- Hg0.0625Mg0.9375S0.625Te0.375/In0.5625Al0.375Ga0.0625As, strained to InP (110): ML-HSE06 + spin-orbit coupling (remark: this method failed a lab check) conduction band offset Ec(In0.5625Al0.375Ga0.0625As) − Ec(Hg0.0625Mg0.9375S0.625Te0.375) -0.53 eV
- Al0.75Ga0.25As0.6875Sb0.3125/Al0.875Ga0.125As0.875Sb0.125, strained to InP (001): ML-HSE06 + spin-orbit coupling (remark: this method failed a lab check) conduction band offset Ec(Al0.875Ga0.125As0.875Sb0.125) − Ec(Al0.75Ga0.25As0.6875Sb0.3125) -0.20 eV
- In0.1875Al0.1875Ga0.625As/In0.125Al0.5625Ga0.3125P on GaAs(001): ML-HSE06 + spin-orbit coupling (remark: this method failed a lab check) conduction band offset Ec(In0.125Al0.5625Ga0.3125P) − Ec(In0.1875Al0.1875Ga0.625As) -0.06 eV
- Al0.5In0.5P/Al0.75Ga0.25As0.875P0.125, strained to GaAs (001): ML-HSE06 + spin-orbit coupling (remark: this method failed a lab check) conduction band offset Ec(Al0.75Ga0.25As0.875P0.125) − Ec(In0.5Al0.5P) 0.07 eV
- Al0.1875Ga0.8125As/AlAs0.5625P0.4375 on In0.625Al0.375As(001): ML-HSE06 + spin-orbit coupling (remark: this method failed a lab check) conduction band offset Ec(AlAs0.5625P0.4375) − Ec(Al0.1875Ga0.8125As) 0.08 eV
- In0.1875Al0.125Ga0.6875Sb/In0.1875Ga0.8125Sb on In0.3125Ga0.6875Sb(001): ML-HSE06 + spin-orbit coupling (remark: this method failed a lab check) conduction band offset Ec(In0.1875Ga0.8125Sb) − Ec(In0.1875Al0.125Ga0.6875Sb) -0.14 eV
- GaAs0.125Sb0.875/In0.0625Al0.9375As0.125Sb0.875 on InP(001): ML-HSE06 + spin-orbit coupling (remark: this method failed a lab check) conduction band offset Ec(In0.0625Al0.9375As0.125Sb0.875) − Ec(GaAs0.125Sb0.875) 0.05 eV
- Ge0.125Si0.875/Ge, strained to Si0.75Ge0.25 (001): ML-HSE06 + spin-orbit coupling (remark: this method failed a lab check) conduction band offset Ec(Ge) − Ec(Si0.875Ge0.125) 0.45 eV
- In0.25Al0.3125Ga0.4375As/Al0.75In0.25As, strained to InP (110): ML-HSE06 + spin-orbit coupling (remark: this method failed a lab check) conduction band offset Ec(In0.25Al0.75As) − Ec(In0.25Al0.3125Ga0.4375As) 0.47 eV
- In0.5625Al0.4375As0.125P0.875/In0.375Al0.125Ga0.5P, strained to AlAs0.6875Sb0.3125 (001): ML-HSE06 + spin-orbit coupling (remark: this method failed a lab check) conduction band offset Ec(In0.375Al0.125Ga0.5P) − Ec(In0.5625Al0.4375As0.125P0.875) -0.09 eV
- In0.3125Al0.5625Ga0.125P/Ga0.875Al0.125Sb, strained to AlSb (001): ML-HSE06 + spin-orbit coupling (remark: this method failed a lab check) conduction band offset Ec(Al0.125Ga0.875Sb) − Ec(In0.3125Al0.5625Ga0.125P) 0.43 eV
- In0.375Al0.625P/In0.375Al0.3125Ga0.3125As on GaAs(001): ML-HSE06 + spin-orbit coupling (remark: this method failed a lab check) conduction band offset Ec(In0.375Al0.3125Ga0.3125As) − Ec(In0.375Al0.625P) -0.06 eV